Estimates from a network trained on simulations.

When Fe8SiO14 (Pmc21) is calculated with ML-DFT (r2SCAN), the static dielectric constant is 13.9.
When Ra3ZnPtO6 (R-3c) is calculated with ML-DFT (r2SCAN), the static dielectric constant is 16.1.
When TeBaCrF7 (Pnma) is calculated with ML-r2SCAN+U and HSE06, the static dielectric constant is 8.8.
When CsCuZrTeSe2 (Cmcm) is calculated with ML-r2SCAN and r2SCAN+rVV10, the static dielectric constant is 48.4.
We ran ML-hybrid DFT (HSE06) on TiSn4Ge3O16 (I41/amd) and found that its static dielectric constant is 15.0.
When Ba2SrHgTeSO2 (C2) is calculated with ML-DFT (r2SCAN), the static dielectric constant is 15.6.
When IrSF (R-3) is calculated with ML-r2SCAN and r2SCAN+rVV10, the static dielectric constant is 10.6.
We ran ML-DFT (r2SCAN) on CdSb32O47 (Ima2) and found that its static dielectric constant is 27.5.